ML-r2SCAN meta-GGA predicts that the crystalline Zr3Mg/amorphous Al2O3 interface (remark: a learned potential made the glass; this method failed a lab check) has an effective work function of the metal on the dielectric of 3.6 eV.
ML-r2SCAN meta-GGA predicts that MgNi on amorphous ZrO2 with 4.5 O/nm² between them (remark: a learned potential made the glass; this method failed a lab check) has an effective work function of the metal on the dielectric of 3.7 eV.
ML-r2SCAN meta-GGA predicts that the Cd3Zr/amorphous SiO2 interface (remark: a learned potential made the glass; this method failed a lab check) has an effective work function of the metal on the dielectric of 3.7 eV.
ML-r2SCAN meta-GGA predicts that the crystalline Ta3AlN4/amorphous ZrO2 interface (remark: a learned potential made the glass; this method failed a lab check) has an effective work function of the metal on the dielectric of 3.9 eV.